Estimates for ideal, clean interfaces

a cubic InAs(110)/orthorhombic Pb$_{3}$O$_{4}$(100) junction was studied in ML-predicted r²SCAN+rVV10, where its work of separation equals 0.69 J/m².